Estimated by a model fitted to DFT

ZrN(100) on top of YPt3(110) by ML-r2SCAN+rVV10 -> work of separation 3.19 J m⁻²